Surrogate-model predictions

Task: estimate the estimated r2SCAN+rVV10 result for tetragonal BiOI (001) on top of cubic ZnTe (110).
Answer: work of separation 0.15 J/m²

Task: estimate the estimated r2SCAN+rVV10 result for Cmcm Ta3N5(001) on Pnnm FeP2(001).
Answer: work of separation 2.22 J/m²

Q: What does estimated r2SCAN+rVV10 give for cubic V (100) on top of cubic TbZn (110)?
A: The work of separation is 3.22 J/m².

Q: What does estimated r2SCAN+rVV10 give for tetragonal NbGa3 (001) on top of hexagonal LiNbO2 (0001) (remark: this method failed a lab check: work of separation)?
A: The work of separation is 0.84 J/m².

Q: What does estimated r2SCAN+rVV10 give for P-3m1 Sb2Te(0001) on Pm-3m TiTc(110)?
A: The work of separation is 2.38 J/m².

Task: estimate the estimated r2SCAN+rVV10 result for cubic CsPbCl3 (110) on top of orthorhombic CaTiO3 (010).
Answer: work of separation 0.48 J/m²

Task: estimate the estimated r2SCAN+rVV10 result for cubic Pd (110) on top of orthorhombic Sr2PdO3 (001) (remark: this method failed a lab check: work of separation).
Answer: work of separation 1.6 J/m²

Q: What does estimated r2SCAN+rVV10 give for tetragonal AgAlS2 (101) on top of orthorhombic Sr2Nb2O7 (010)?
A: The work of separation is 0.62 J/m².

Task: estimate the estimated r2SCAN+rVV10 result for tetragonal SnO2 (101) on top of monoclinic CaGa4O7 (100).
Answer: work of separation 2.19 J/m²

Task: estimate the estimated r2SCAN+rVV10 result for cubic LiTl (111) on top of cubic Pt (111).
Answer: work of separation 3.07 J/m²

Task: estimate the estimated r2SCAN+rVV10 result for cubic LuRh2 (110) on top of cubic LiGa (110).
Answer: work of separation 2.85 J/m²

Q: What does estimated r2SCAN+rVV10 give for cubic VTc (110) on top of tetragonal Nb4N5 (100)?
A: The work of separation is 3.29 J/m².

Q: What does estimated r2SCAN+rVV10 give for cubic Rh (100) on top of cubic MgPd (110)?
A: The work of separation is 3.9 J/m².

Q: What does estimated r2SCAN+rVV10 give for tetragonal Dy2O2Te (102) on top of rhombohedral KLuS2 (10-11)?
A: The work of separation is 0.61 J/m².

Task: estimate the estimated r2SCAN+rVV10 result for cubic K2Te (111) on top of monoclinic NiPS3 (001).
Answer: work of separation 0.35 J/m²

Task: estimate the estimated r2SCAN+rVV10 result for cubic Cu3VSe4 (100) on top of tetragonal CaHBr (001).
Answer: work of separation 0.45 J/m²